- W3Nb on amorphous HfO2 with 4.5 O/nm² between them: ML-r2SCAN meta-GGA (remark: a learned potential made the glass) rigid work of separation 3.37 J/m²
- trigonal Ti₆NbIn₂N₆ (space group P3m1), (112̄0)-oriented surface: ML-RPBE H adsorption energy (RPBE) -0.60 eV
- tetragonal AcYO₂F₂ (space group P4mm): ML-r2SCAN meta-GGA valence-band hole effective mass 2.20 mₑ
- a-MgO–ZrO₂–SiO₂ (61 mol% MgO, 33 mol% ZrO₂, 6 mol% SiO₂): ML-r2SCAN+rVV10 (remark: a learned potential made the glass) Young's modulus 129 GPa